According to ML-r2SCAN, CsBeF3 (Pnma) has an electron effective mass of 0.52 electron masses.

According to ML-r2SCAN, without spin-orbit coupling, over all directions, AlGaSrS<sub>4</sub> (Fddd) has an electron effective mass of 0.59 electron masses.

At the ML-r2SCAN+rVV10 level, C12H8AgN3O3S (P-1, no. 2) shows an electron effective mass of 5.9 electron masses.

At the ML-r2SCAN+rVV10 level, In3GaP4 (P-4m2) shows an electron effective mass of 0.100 electron masses.

According to ML-r2SCAN, SrSn4Se6 (P1) has an electron effective mass of 0.49 electron masses.

At the ML-r2SCAN level, AgBaAs (P6<sub>3</sub>mc) shows an electron effective mass of 0.156 electron masses.

At the ML-r2SCAN+rVV10 level, AgK<sub>2</sub>SbBr<sub>6</sub> (R-3) shows an electron effective mass of 0.40 electron masses.

According to ML-r2SCAN+rVV10, O4H6N14Ni (P-1) has an electron effective mass of 13.6 electron masses.